Machine-learning estimates, not calculations

film of nickel(111) on molybdenum dioxide (100) by estimated r2SCAN+rVV10 (remark: this method has passed no lab check, and failed one on pairs that react) → work of separation W_sep 2.05 J/m²
Cu3Al(100) (Pmmn) on top of boron(10-11) (R-3m) by estimated r2SCAN+rVV10 (remark: this method failed a lab check: work of separation) → work of separation W_sep 3.37 J/m²
nickel carbide (01-12) (R-3c) on top of praseodymium hexaboride (111) (Pm-3m) by estimated r2SCAN+rVV10 → work of separation W_sep 3.15 J/m²
iridium monosilicide (101) (Pnma) on top of cobalt(110) (Fm-3m) by estimated r2SCAN+rVV10 → work of separation W_sep 3.85 J/m²